Learned estimates of DFT results (not first-principles results).

| Compound | Space group | Method | Bulk modulus [GPa] |
|---|---|---|---|
| Ba3Ca4MgHg4 | R-3m | ML-r²SCAN | 24 |
| Ca4N2SeS2 | P21 | ML-r2SCAN+rVV10 | 57 |
| Zn7B2O10 | R3m | ML-r2SCAN+U | 151 |
| Ca3Y8Zr11N22 | Pm-3m | ML-r²SCAN | 204 |
| Eu3Rh2In9 | Immm | ML-r²SCAN | 63 |
| La3Bi5O12 | P21 | ML-r2SCAN+U | 52 |
| Mg2ZrAuN | P4/mbm | ML-r²SCAN | 118 |
| NbAs6O12 | R-3 | ML-r²SCAN | 19 |